Estimates for ideal, clean interfaces

At the ML-predicted r2SCAN+rVV10 level, the Ti5Si3 (10-10)/PtAl (100) interface shows a work of separation W_sep of 3.61 J m-2. At the ML-predicted r2SCAN+rVV10 level, the CaMg2As2 (0001)/MgO (100) interface shows a work of separation W_sep of 0.6 J m-2. At the ML-predicted r2SCAN+rVV10 level, the LuMg (110)/AgScSe2 (10-14) interface (remark: this method failed a lab check: work of separation) shows a work of separation W_sep of 2.08 J m-2. At the ML-predicted r2SCAN+rVV10 level, the Ti3B4 (001)/Pt3Si (10-1) interface shows a work of separation W_sep of 4.36 J m-2. According to ML-predicted r2SCAN+rVV10, the HfMo2 (100)/Ti6Ge5 (010) interface has a work of separation W_sep of 3.81 J m-2. According to ML-predicted r2SCAN+rVV10, Au (111) on Al-ended 211 MAX-type V2AlC (0001) (remark: this method has passed no lab check, and failed one on pairs that react) has a work of separation W_sep of 3.01 J m-2. According to ML-predicted r2SCAN+rVV10, the Pb (100)/SrZrN2 (10-14) interface (remark: this method failed a lab check: work of separation) has a work of separation W_sep of 0.81 J m-2. At the ML-predicted r2SCAN+rVV10 level, the SrMg2N2 (0001)/BiI3 (0001) interface shows a work of separation W_sep of 0.34 J m-2.